Machine-learning estimates for materials that may not exist (not simulated directly):

| Crystal | Symmetry | Case | Method | Remark | (0/+1) level relative to the valence band maximum [eV] |
|---|---|---|---|---|---|
| YCuS<sub>2</sub> | Pnma | silver substitutional on copper | ML-HSE06 | further charges may be stable | 0.1 |
| Cs<sub>2</sub>MgH<sub>4</sub> | I4/mmm | magnesium self-interstitial | ML-r2SCAN with HSE06 band edges | further charges may be stable | 2.9 |
| InNbO3 | R-3 | In vacancy | ML-r2SCAN+rVV10 with HSE06 band edges | further charges may be stable | 0.0 |
| PbTi<sub>2</sub>O<sub>6</sub> | C2/m | iodine substitutional on oxygen | ML-r2SCAN with HSE06 band edges | further charges may be stable | 2.2 |
| Hg<sub>2</sub>ZnS<sub>3</sub> | Cmc2<sub>1</sub> | lithium substitutional on zinc | ML-r2SCAN with HSE06 band edges | further charges may be stable | 0.1 |
| ZnTaO3F | P-1 | Al on Zn's site | ML-HSE06 | further charges may be stable | 5.0 |
| YN | Fm-3m | C on N's site | ML-DD-RSH-CAM | further charges may be stable | 0.3 |
| Sr<sub>3</sub>Al<sub>2</sub>As<sub>4</sub> | C2/c | vanadium substitutional on aluminum | ML-r2SCAN+rVV10 with HSE06 band edges | further charges may be stable | 0.3 |
| magnesium metagermanate (MgGeO<sub>3</sub>) | P-1 | oxygen self-interstitial | ML-HSE06 | further charges may be stable | 1.1 |
| calcium molybdate (CaMoO<sub>4</sub>) | Pm | fluorine substitutional on oxygen | ML-r2SCAN with HSE06 band edges | further charges may be stable | 3.7 |
| YNb3O6 | R32 | Mn on Y's site | ML-HSE06 | further charges may be stable | 0.0 |
| Ba<sub>2</sub>CrN<sub>3</sub> | Pbca | chromium self-interstitial | ML-r2SCAN with HSE06 band edges | further charges may be stable | 1.4 |
| Zr<sub>3</sub>SiO<sub>8</sub> | I-42m | sulfur substitutional on oxygen | ML-r2SCAN with HSE06 band edges | further charges may be stable | 1.7 |
| rubidium uranate (Rb<sub>2</sub>UO<sub>4</sub>) | I4/mmm | vacant oxygen site | ML-DD-RSH-CAM | further charges may be stable | 4.0 |
| Sr<sub>2</sub>FeN<sub>2</sub> | C2/m | silicon substitutional on iron | ML-HSE06 | further charges may be stable | 1.1 |
| CaHf<sub>8</sub>O<sub>17</sub> | R3 | lithium substitutional on calcium | ML-HSE06 | further charges may be stable | 0.7 |
| K<sub>3</sub>Zn<sub>2</sub>Ge<sub>2</sub>As<sub>3</sub>P<sub>12</sub> | P2<sub>1</sub>2<sub>1</sub>2<sub>1</sub> | arsenic-on-zinc antisite | ML-HSE06 | further charges may be stable | 1.2 |
| CuIrS2 | P2/m | Y on S's site | ML-HSE06 | further charges may be stable | 0.6 |
| Cs<sub>2</sub>SrU<sub>3</sub>S<sub>8</sub> | R3m | cesium-on-uranium antisite | ML-HSE06 | further charges may be stable | 0.4 |
| germanium oxide (GeO<sub>2</sub>) | P6<sub>3</sub>/mmc | selenium substitutional on germanium | ML-r2SCAN with HSE06 band edges | further charges may be stable | 2.0 |
| SrCa5TeS7 | P1 | S vacancy | ML-HSE06 | further charges may be stable | 0.8 |
| half-Heusler TaRuSb | - | tellurium substitutional on antimony | ML-r2SCAN with HSE06 band edges | further charges may be stable | 1.3 |
| ordered In<sub>0.75</sub>Al<sub>0.25</sub>Sb | P-43m | antimony-on-aluminum antisite | ML-r2SCAN+rVV10 with HSE06 band edges | further charges may be stable | 0.7 |
| GaN | F-43m | P on N's site | ML-HSE06 | further charges may be stable | 0.4 |